| Compound | Space group | System | Functional | Formation energy [eV] |
|---|---|---|---|---|
| Cu2PTi | I4_1/amd, No. 141 | neutral Ti vacancy defect (v_Ti), Ti-rich | ML-r²SCAN | 2.37 |
| ordered MgMo0.75W0.25O4 | C2, No. 5 | neutral Mg vacancy defect (v_Mg), Mg-rich | ML-r²SCAN+rVV10 | 9.40 |
| AgBi2In3Te2 | F-43m, No. 216 | neutral Ag vacancy defect (v_Ag), Ag-rich | ML-r²SCAN+rVV10 | 0.26 |
| AuCuSn2 | Fm-3m, No. 225 | neutral Cu vacancy defect (v_Cu), Cu-rich | ML-r²SCAN | -0.02 |
| Sc2MnB2 | P4/mbm | neutral Sc vacancy, Sc-rich | ML-r²SCAN | 3.70 |
| PdPtZn | Cmcm, No. 63 | neutral Zn vacancy defect (v_Zn), Zn-rich | ML-r²SCAN | 2.21 |
| Cd3O12Sc2Y4 | Pcca, No. 54 | neutral O vacancy defect (v_O), O-rich | ML-r²SCAN | 4.37 |
| Br2Cl4K2Tc | C2/m, No. 12 | neutral Tc vacancy defect (v_Tc), Tc-rich | ML-r²SCAN+rVV10 | 6.48 |
| MgO4V2 | I4_1/a, No. 88 | neutral O vacancy defect (Va_O), O-rich | ML-r²SCAN+U | 6.21 |
| Fe8Ga2Si | C2/m, No. 12 | neutral Ga vacancy defect (v_Ga), Ga-rich | ML-r²SCAN | 1.89 |
| AlAu2LaZn | P4/nmm, No. 129 | neutral Au vacancy defect (v_Au), Au-rich | ML-r²SCAN | 1.56 |
| Li5N | P4_2/mnm, No. 136 | neutral N vacancy defect (v_N), N-rich | ML-r²SCAN | 2.62 |
| Ga2V2Zr | I4/mmm, No. 139 | neutral Zr vacancy defect (Va_Zr), Zr-rich | ML-r²SCAN | 4.14 |
| Ho2O9Sn3 | Pnma, No. 62 | neutral O vacancy defect (v_O), O-rich | ML-r²SCAN | 4.30 |
| As27B26Ga | F-43m, No. 216 | neutral B vacancy defect (v_B), B-rich | ML-r²SCAN | 2.17 |
| FePdZr | P-62m, No. 189 | neutral Fe vacancy defect (v_Fe), Fe-rich | ML-r²SCAN | 1.20 |
| Fe10Li2Mn3Si7 | P-6m2, No. 187 | neutral Mn vacancy defect (v_Mn), Mn-rich | ML-r²SCAN | 1.11 |
| TmRu2 | P63/mmc | neutral Ru vacancy, Ru-rich | ML-r²SCAN | 1.81 |
| AlMo3N5 | P2/c, No. 13 | neutral N vacancy defect (v_N), N-rich | ML-r²SCAN | 1.94 |
| FePTa | Pnma, No. 62 | neutral Fe vacancy defect (v_Fe), Fe-rich | ML-r²SCAN | 0.81 |
| Cr3Hf4Lu6N12Ti2 | C2/m, No. 12 | neutral N vacancy defect (v_N), N-rich | ML-r²SCAN | 3.23 |
| Zn2V2O7 | Fdd2 | neutral V vacancy, V-rich | ML-r²SCAN | 11.66 |
| NaGaOS | Pmc21 | neutral O vacancy, O-rich | ML-r²SCAN | 4.32 |
| Ba8HfLu3O24Ru4 | Pm-3m, No. 221 | neutral O vacancy defect (v_O), O-rich | ML-r²SCAN | 3.44 |
| O5PV | Pc, No. 7 | neutral O vacancy defect (Va_O), O-rich | ML-r²SCAN | 2.10 |
| Ca8Ge2Si8Tc12Zr3 | R-3m, No. 166 | neutral Si vacancy defect (v_Si), Si-rich | ML-r²SCAN | 3.86 |
| La2Sc10GeN14 | Cmc21 | neutral La vacancy, La-rich | ML-r²SCAN | 7.08 |
| Au3FePbV10 | C2/m, No. 12 | neutral Fe vacancy defect (Va_Fe), Fe-rich | ML-LDA | 2.06 |
| InTiW3 | P4/nmm, No. 129 | neutral W vacancy defect (v_W), W-rich | ML-r²SCAN | 2.32 |
| Ge3Nb5Pt3Tc4Zr2 | P-62m, No. 189 | neutral Ge vacancy defect (v_Ge), Ge-rich | ML-r²SCAN | 3.30 |
| ordered Cs0.5K0.5CuC2 | P4_2/mmc, No. 131 | neutral C vacancy defect (v_C), C-rich | ML-r²SCAN | 2.40 |
| Ag2GeMgS4 | I-42m, No. 121 | neutral Mg vacancy defect (v_Mg), Mg-rich | ML-r²SCAN+rVV10 | 4.73 |